At the ML-r2SCAN meta-GGA level, the (1 1 0) surface of copper hafnium sulfide Cu3HfS4 (space group P-43m) shows a DFT-r2SCAN adsorption energy of atomic sulfur of -0.14 eV.